Predictions of a model fitted to DFT (not first-principles results)

ML-r²SCAN predicts that FeGeF$_7$ in P2$_1$/c, monoclinic has a stiffness matrix element C$_{11}$ of 89 GPa.
ML-r²SCAN and r²SCAN+rVV10 gives K3SbTe4 in I-43m a refractive index (RI) of 2.5.